Surrogate-model predictions

1. Fm-3m YSe(100) on Pnma PtSi(011): estimated r²SCAN+rVV10 work of separation 1.89 J/m²